{"compound": "Ta5B6 on α-Ga2O3(0001)", "method": "ML-r2SCAN with HSE06 band edges", "remark": "this method failed a lab check", "electron barrier [eV]": 0.42}
{"compound": "Nb4Fe4Sr7KO24", "space_group": "P-43m", "system": "neutral vacancy on the oxygen sublattice (V_O), under oxygen-rich conditions", "method": "ML-DFT-r2SCAN", "formation energy [eV]": 1.94}
{"compound": "ZrCa4N4", "space_group": "C2/c", "system": "aluminum substitutional on zirconium (Al_Zr)", "method": "an ML model of the study of a defect (r2SCAN, against HSE06's band edges)", "remark": "further charges may be stable", "defect's formation energy in mid-gap, under the growth that favours it [eV]": 0.99}
{"compound": "InNi on amorphous HfO2", "method": "ML-DFT-r2SCAN", "remark": "a learned potential made the glass; this method failed a lab check", "effective work function [eV]": 4.01}
{"compound": "NiAl(110) deposited on Pb-ended PbTiO3(100)", "method": "ML-r2SCAN+rVV10 with HSE06 band edges", "electron barrier [eV]": 1.00}
{"compound": "Ca3H15C18S3F7", "space_group": "P1", "method": "ML-r2SCAN+rVV10", "estimated band gap [eV]": 2.72}
{"compound": "single-layer WS2–Sm0.7B0.3O1.5 interface", "method": "ML-r2SCAN with hybrid band edges", "remark": "a learned potential made the glass; this method failed a lab check; 4f levels left out", "electron barrier [eV]": 3.10}
{"compound": "Y(0001) deposited on Ga-ended Ti2GaC(0001)", "method": "ML-r2SCAN+rVV10", "remark": "this method failed a lab check", "work of separation [J/m²]": 3.06}
{"compound": "Zn in Pt at 550 K", "method": "ML-DFT-r2SCAN", "free energy of segregation to grain boundaries [eV]": 0.01}
{"compound": "NiSi(001)/Mg3P2O8(011)", "method": "ML-r2SCAN+rVV10 with HSE06 band edges", "remark": "this method failed a lab check", "electron barrier [eV]": 2.53}
{"compound": "Al3RhHfSc", "space_group": "P-3m1", "method": "ML-DFT-r2SCAN", "shear modulus [GPa]": 84}
{"compound": "PbSrSe2", "space_group": "P-4m2", "system": "praseodymium substitutional on strontium (Pr_Sr)", "method": "ML-DFT-HSE06", "remark": "further charges may be stable; 4f levels left out", "transition level above valence band (+1/0) [eV]": 1.38}
{"compound": "Zr25Al8Ga12Co5", "space_group": "Fmmm", "method": "ML-DFT-r2SCAN", "bulk modulus [GPa]": 117}
{"compound": "NiIr8", "space_group": "I4/mmm", "system": "(411) surface", "method": "ML-DFT-r2SCAN", "work function [eV]": 5.25}
{"compound": "AlLaOSe2", "space_group": "P4/nmm", "method": "ML-DFT-HSE06", "electronic permittivity": 6.16}
{"compound": "Hg9Ge2S8", "space_group": "Pm", "method": "ML-DFT-HSE06", "estimated band gap [eV]": 1.14}
{"compound": "MgPt2GeBi", "space_group": "P2_1/m", "method": "ML-DFT-r2SCAN", "shear modulus [GPa]": 25.3}
{"compound": "Sc2SnSe5", "space_group": "P2/c", "method": "ML-r2SCAN+rVV10", "estimated band gap [eV]": 0.28}
{"compound": "TiTe2/single-layer WSi2N4 contact", "method": "ML-r2SCAN+rVV10 with HSE06 band edges", "remark": "this method failed a lab check", "electron barrier [eV]": 2.00}
{"compound": "In2Sr3N4(111)", "space_group": "C2/c", "method": "ML-RPBE", "adsorption energy of H by RPBE [eV]": -0.83}
{"compound": "Y4C2TbS", "space_group": "P-6m2", "method": "ML-DFT-r2SCAN", "remark": "4f levels left out", "estimated band gap [eV]": 0.00}
{"compound": "CdRbBr2F(10-3)", "space_group": "P2_1/m", "method": "ML-r2SCAN+rVV10", "ionization energy [eV]": 6.69}
{"compound": "ZnGa2SiAs4", "space_group": "I-42m", "system": "Fe on Zn's site", "method": "ML-r2SCAN with HSE06 band edges", "remark": "further charges may be stable", "transition level above valence band (0/-1) [eV]": 1.23}
{"compound": "Cr6V3AlP2S6", "space_group": "P3m1", "method": "ML-DFT-r2SCAN", "plasma frequency [eV]": 1.18}
{"compound": "amorphous Ge17S65Te18", "method": "ML-r2SCAN+rVV10", "remark": "a learned potential made the glass", "formation energy [eV/atom]": -0.08}
{"compound": "In2Ba3P4", "space_group": "C2/c", "system": "magnesium substitutional on indium (Mg_In), optimal growth conditions for forming the defect", "method": "ML-r2SCAN+rVV10 with HSE06 band edges", "remark": "further charges may be stable", "formation energy with Fermi level in mid gap [eV]": 0.09}
{"compound": "glassy Ge9Se24Te67", "method": "ML-r2SCAN+rVV10", "remark": "a learned potential made the glass", "Young's modulus [GPa]": 17.8}
{"compound": "a-Al9B15Co42Cr34", "method": "ML-DFT-r2SCAN", "remark": "a learned potential made the glass", "formation energy [eV/atom]": 0.11}
{"compound": "Pm-3m RuAl(100) on P42/mnm MgF2(110)", "method": "ML-r2SCAN+rVV10 with HSE06 band edges", "remark": "this method failed a lab check", "electron barrier [eV]": 2.53}
{"compound": "C18H12N2S2", "space_group": "C2", "system": "(30-1) surface", "method": "ML-DFT-r2SCAN", "ionization energy [eV]": 5.35}
{"compound": "interface of AlxGa1−xAs (x = 0.125) with GaAs1−xPx (x = 0.0625), (001) orientation, at the in-plane lattice constant of InAs0.625P0.375", "method": "ML-HSE06+SOC", "remark": "this method failed a lab check", "hole barrier from the first layer into the second [eV]": -0.06}
{"compound": "CaRhAs", "space_group": "P213", "method": "ML-DFT-r2SCAN", "bulk modulus [GPa]": 87}